ML-r²SCAN predicts that a neutral vacancy on the sulfur sublattice (V_S) in Os4SeS7 [R3] (S-rich) has a change of net moment of 0.01 μB. ML-r²SCAN predicts that InBr2 [Pnna] has a r2SCAN gap without the coupling of 2.37 eV. ML-r2SCAN+rVV10 with HSE06 band edges gives a cubic Mo3Ge(100) contact on triclinic HfZrO4(110) [baddeleyite (110)], lattice match 4 (remark: this method failed a lab check) a hole barrier of 3.94 eV. ML-r²SCAN predicts that Be6Cu4Ag6Te3O24 [C2/m] (at 300 K) has a lattice thermal diffusivity of 1.04 mm²/s.